Surrogate-model predictions

When the body-centered tetragonal Pa(110)/tetragonal CuInS2(101) interface is calculated with estimated r2SCAN+rVV10 (remark: this method failed a lab check: work of separation), the interface separation energy is 2.79 J/m².
When the hexagonal ZrB2(11-20)/orthorhombic PdGe(101) interface is calculated with estimated r2SCAN+rVV10, the interface separation energy is 3.2 J/m².